Calculated results with some random noise added

monoclinic HfO2 in P21/c, Al on Hf's site next to Zr on Hf's site
functional: approximate HSE06 hybrid DFT
(0/-) charge transition level above the VBM: 1.22 eV